Estimated by a model fitted to DFT

When the complex formed by a tin atom occupying a gallium lattice site and a chlorine atom occupying a nitrogen lattice site (SnGa–ClN) in wurtzite GaN is calculated with surrogate HSE, the complex binding energy (energy cost of separating the pair) for Cl$_{N}^{0}$ + Sn$_{Ga}^{+1}$ -> (Cl$_{N}$-Sn$_{Ga}$)$^{+1}$ is 0.42 eV.

When the complex formed by a manganese interstitial and an arsenic atom occupying a silicon lattice site (Mn$_{i}$–As$_{Si}$) in 4H-SiC (P6$_3$mc) is calculated with ML-predicted HSE, the complex binding energy (energy cost of separating the pair) for As$_{Si}^{+1}$ + Mn$_{i}^{+2}$ -> (As$_{Si}$-Mn$_{i}$)$^{+3}$ is -1.05 eV.

We ran estimated HSE on the complex formed by a potassium interstitial and a scandium atom occupying a hafnium lattice site (K$_{i}$–Sc$_{Hf}$) in ferroelectric orthorhombic HfO$_2$ and found that its complex binding energy (energy cost of separating the pair) for Sc$_{Hf}^{0}$ + K$_{i}^{+1}$ -> (Sc$_{Hf}$-K$_{i}$)$^{+1}$ is 0.32 eV.